{"compound": "CuFe(BO3)2", "space_group": "R-3", "method": "ML-r²SCAN+U and HSE06", "εs": 14.8}
{"compound": "K3PuSi2O7", "space_group": "Amm2", "method": "ML-r²SCAN+U and HSE06", "εs": 8.7}